ML estimates for materials that may not exist (not first-principles results)

With ML-r²SCAN, we obtain for the (2-1-12) facet of Al7Nb10 (P-31m) a specific surface energy of 2.34 J m⁻². Calculations on AgCsS5 (P42/m) with ML-r²SCAN yield an estimated E_gap of 1.76 eV. With ML-HSE, we obtain for LaGeSb3Te3O5 (R3m) an estimated E_gap of 0.81 eV. Calculations on AcCrO3 (Imma) with ML-r²SCAN+U yield an estimated E_gap of 3.02 eV.